According to ML-r2SCAN+U, Lu2Cu6ScIn3O12 [R-3, no. 148] has an effective mass (holes) of 4 m0.
At the ML-r2SCAN+U level, CoFeSc2GaO7 [Pmma, no. 51] shows an effective mass (holes) of 11 m0.
At the ML-r2SCAN+rVV10 level, C12H10MgO5N [C2/c, no. 15] shows an effective mass (holes) of 11 m0.
According to ML-r2SCAN+rVV10, KNdSiS4 [P21] has an effective mass (holes) of 1.3 m0.
According to ML-r2SCAN+rVV10, C16H14Br2O3S2 [P-1, no. 2] has an effective mass (holes) of 8 m0.
According to ML-r2SCAN+rVV10, K2Y2USnSbSe7 [P-1, no. 2] has an effective mass (holes) of 5 m0.
According to ML-r²SCAN, La2HPO2 [Cmcm] has an effective mass (holes) of 0.8 m0.
According to ML-r²SCAN, CsRh2F7 [C2/c, no. 15] has an effective mass (holes) of 10 m0.
At the ML-r²SCAN level, ZnB3O4(OH)3 [P21/c] shows an effective mass (holes) of 8 m0.
At the ML-r2SCAN+rVV10 level, NaCuCl2 [I-42d, no. 122] shows an effective mass (holes) of 6 m0.
According to ML-r2SCAN+rVV10, InAl4As5 [I-4] has an effective mass (holes) of 0.6 m0.
According to ML-r2SCAN+rVV10, Ba3Al2Bi4 [C2/c] has an effective mass (holes) of 0.29 m0.